KEr(SeO4)2 (P21/c)
functional: ML-DFT-r2SCAN
electron effective mass: 0.64 electron masses

MgAs2O6(010) (P-1, #2)
functional: ML-DFT-r2SCAN
ionization energy: 8.52 eV

SrCa2MgSi2O8 (P-1, #2)
functional: ML-DFT-r2SCAN
electron effective mass: 0.46 electron masses

Ni4CoSe8(0001) (P-3m1, #164)
functional: ML-DFT-r2SCAN
adsorption energy of CO by r2SCAN: -0.55 eV

BaCa28Zn4Se21S12 (P212121, #19)
functional: ML-DFT-r2SCAN
electronic permittivity: 5.05

BaAgTiBiO6 (P-1, #2)
functional: ML-r2SCAN+rVV10
predicted band gap: 0.86 eV

LaAs2(100) (P21/m, #11)
functional: ML-DFT-r2SCAN
surface energy: 0.70 J/m²

Zn0.8125Mg0.1875Se0.5625Te0.4375/In0.75Ga0.25As0.875P0.125 heterojunction (substrate: GaSb(001))
functional: ML-HSE06 + spin-orbit coupling
remark: this method failed a lab check
hole barrier from the first layer into the second: -0.48 eV

Ge3N4 (Fd-3m, #227)
functional: ML-DFT-r2SCAN
electronic permittivity by r2SCAN: 6.27

La4Cu2Sn5Te11 (P2)
functional: ML-DFT-r2SCAN
bulk modulus: 43.9 GPa

LaNiRhAl2 (P4/nmm, #129), Ni–Rh antisite pair, charge: 0
functional: ML-DFT-r2SCAN
energy to exchange two nearby atoms: 0.11 eV

NaLuTe2 (R-3m), at 300 K
functional: ML-r2SCAN+rVV10
isotopically pure lattice thermal conductivity: 2.71 W/(m K)